Neural-network predictions for possibly hypothetical materials:

Compound, Symmetry, Theory, Predicted VBM–CBM gap [eV]
C6H10NO5P, P-1, ML-HSE06, 4.83
Bi4 La8 Sb1 Te3, "P-1, no. 2", ML-HSE06, 0.00
O3 S1 Sr1, "Pnma, no. 62", ML-HSE06+D3, 6.22
Br5 Cs3 Cu2, "Pnma, no. 62", ML-HSE06, 3.87
B1 Hf4 N3, "C2/m, no. 12", ML-HSE06, 0.00
Bi1 Ca1 O5 V1, "Pbca, no. 61", ML-HSE06, 4.53
Na9 S4 Se8 U3, "P4bm, no. 100", ML-HSEsol, 1.76
Cr3 Mo3 Nb1 O18 V2, "P-31c, no. 163", ML-HSE06, 1.42
Li3 Nb1 O4, "Pmn2₁, no. 31", ML-HSE06, 6.88
Bi1 Ga1 Rh6, "Fm-3m, no. 225", ML-HSE06, 0.00
Ag1 La6 Se5, "C2/m, no. 12", ML-HSE06, 0.00
Mo1 O9 Sc2 V3, "P2/m, no. 10", ML-HSE06, 1.77
S3 Ti2, "R-3, no. 148", ML-HSE06, 0.04
Cs9 F21 Hg2 Pu1, "Fddd, no. 70", ML-HSE06, 1.18
Al1 As1 Se1 Zn1, "R3m, no. 160", ML-HSE06, 2.44
Ca2YNpN4, P2/m, ML-HSE06, 1.59
B3 Gd1 O6, "Cc, no. 9", ML-G0W0 with spin-orbit coupling, 8.53
Zr2Nb3Al6InRe, P4/mmm, ML-HSE06, 0.00
F6 In2 Ti1, "P-3m1, no. 164", ML-HSE06, 2.45
C2 I4 Pb2 S3, "P2₁/c, no. 14", ML-HSE06, 2.96
Ga1 H5 Na2, "C2/c, no. 15", ML-HSE06, 4.87
F3 Ga1 In1, "C2/m, no. 12", ML-HSE06, 2.24
Bi1 Cu4 Ni3 O12, "Immm, no. 71", ML-HSE06, 0.00
Ca3Nb6O11, P-3m1, ML-DD-RSH-CAM with spin-orbit coupling, 1.63
O15 Pb5 Ta4, "P-3m1, no. 164", ML-HSE06, 3.72
As3 Ga2 In1 Si3, "R3m, no. 160", ML-HSE06, 1.06
La3 Na1 O18 U2 Y3, "Pbcn, no. 60", ML-DD-r2SCANH with spin-orbit coupling, 3.67
As1 K1 Li1 Na1, "R3m, no. 160", ML-G0W0 with spin-orbit coupling, 1.35
SrLa3NiBO8, Pm, ML-HSE06, 3.65
Na2TcF6, P-3m1, ML-HSE06, 4.34
Cl5 K2 S1 Ta1, "I4mm, no. 107", ML-HSE06, 3.20
Nb1 Rb1 S4 Tl2, "I-42m, no. 121", ML-HSE06 with spin-orbit coupling, 2.77